# Neural-network predictions for known or invented materials (not first-principles results)

Calculations on Ti₄AuSnC₂ (space group P6̄m2) with ML-r²SCAN yield a plasma frequency ωp of 3.4 eV.
Calculations on amorphous Ge₇₄In₁₇Te₉ with ML-r2SCAN+rVV10 (remark: a learned potential made the glass) yield a volumetric mass density of 5.7 g/cm³.
Calculations on Immm LiC(112) on F-43m CdSe(111)A with ML-r2SCAN+rVV10 with HSE06 band edges yield a hole barrier from LiC into CdSe of -1.9 eV.
With ML-r²SCAN, we obtain for YSiBr7 (space group P21/m) (remark: without LO-TO splitting) a highest optical phonon frequency at Γ of 446 cm^-1.
With ML-PBEsol, we obtain for EuZnSn₂ (space group Cmcm) a room-temperature resistivity of 40 uOhm cm.
Calculations on CoIr₃Te₈(0001) surface (space group P3̄m1) with ML-RPBE yield a DFT (RPBE) adsorption energy for S* of 0.7 eV.
With ML-r²SCAN, we obtain for amorphous Sr₀.₈₃W₀.₁₇O₁.₃₄ (remark: a learned potential made the glass) a static dielectric constant of 13.
Calculations on amorphous Si84Zr16 oxynitride with 45% N with ML-r2SCAN+rVV10 (remark: a learned potential made the glass) yield a volumetric mass density of 3.2 g/cm³.
Calculations on ThHfZr₂C₄ (space group R3m) with ML-r²SCAN yield a predicted band gap Eg of 0.0 eV.
With ML-r2SCAN+rVV10 with HSE06 band edges, we obtain for the α-Ta(110)/tetragonal Ag₄SiO₄(111) interface (remark: this method failed a lab check) an Ec − EF at the interface of 0.4 eV.
Calculations on Tl₂HgCl₄ (space group Pbam) with ML-r2SCAN+rVV10 yield a CBM effective mass of 0.7 m_e.
With ML-r²SCAN, we obtain for Ag₂MnGeS₄ (space group Pmn2₁) a CBM effective mass of 0.3 m_e.
Calculations on P on Se's site in InSe (space group P63/mmc) with ML-DD-RSH-CAM (remark: further charges may be stable) yield an E(−/0) - E_VBM of 0.4 eV.
Calculations on the crystalline RuNb–a-HfO₂ interface with ML-r²SCAN (remark: a learned potential made the glass) yield an unrelaxed interfacial separation energy per unit area of 3.2 J m⁻².
With ML-r²SCAN, we obtain for Sr2Co2ScN3 (space group C2/m) a shear modulus G of 44 GPa.
Calculations on Na₃VO₄ (space group Imm2) with ML-r²SCAN yield an optical permittivity ε_opt of 2.6.
With ML-r2SCAN with HSE06 band edges, we obtain for O vacancy in Fr2Ti4O9 (space group C2/m) (remark: further charges may be stable) an E(−/0) - E_VBM of 4.2 eV.
With ML-r²SCAN, we obtain for an Yb₃Ge₅/Si(111) Schottky junction, with Te segregated at the interface an interfacial energy γ of 0.5 J m⁻².
With ML-r²SCAN, we obtain for Ag₂Nb₄O₇(SeO₃)₄ (space group P1̄) a predicted band gap Eg of 2.1 eV.
With ML-r²SCAN, we obtain for crystalline PtC on amorphous Al2O3 with 2 O/nm² between them (remark: a learned potential made the glass; this method failed a lab check) a metal gate effective work function of 5.1 eV.
With ML-r²SCAN, we obtain for La₄Pt₃Sn (space group Pmm2) a plasma frequency ωp of 3.3 eV.
With ML-r2SCAN+rVV10, we obtain for Sc₈SbAt₇S₁₀ (space group R3) a CBM effective mass of 1.7 m_e.
Calculations on a VS₂ contact to ML ZrS₂ with ML-r2SCAN+rVV10 yield an unrelaxed separation energy per unit area of 0.3 J m⁻².
With ML-r²SCAN, we obtain for Mo₃Co₂C(100) surface (space group P4₁32) a workfunction of 4.2 eV.